Surrogate-model predictions

monoclinic HfO2 in P21/c, complex of Cd substituting for Hf and the O monovacancy at nearest-neighbour separation by ML-predicted HSE06 (remark: shallow levels aren't counted) => transition level for +2/0 relative to the VBM 0.7 eV